Output of a DFT surrogate for real and hypothetical materials (not calculations)

| formula | space group | theory | estimated band-gap energy [eV] |
|---|---|---|---|
| MgNiTe | P2_13, No. 198 | ML-HSE06 with spin-orbit coupling | 0.44 |
| PbHfGe2O7 | C2, No. 5 | ML-DD-RSH-CAM with spin-orbit coupling | 5.65 |
| InScO3 | R-3c, No. 167 | ML-evGW0 | 5.23 |
| Gd(ClO4)3 | P6_3/m, No. 176 | ML-HSE | 6.88 |
| ordered IrAsTe0.375Se0.625 | P1, No. 1 | ML-G0W0 with spin-orbit coupling | 1.33 |
| C6H12Cl4N2O2Sn | P-1, No. 2 | ML-HSE | 4.89 |
| PbHf4O9 | C2, No. 5 | ML-HSE | 4.67 |
| Cd2SiS4 | I-4, No. 82 | ML-DD-r2SCANH with spin-orbit coupling | 3.70 |
| Ni3SnO5 | P-1 | ML-HSE | 2.90 |
| Ge4O2N10 | C2, No. 5 | ML-HSE | 3.06 |
| CaLaAsTe | F-43m, No. 216 | ML-HSE | 1.16 |
| Y6CuS4 | Cmcm, No. 63 | ML-HSE | 0.00 |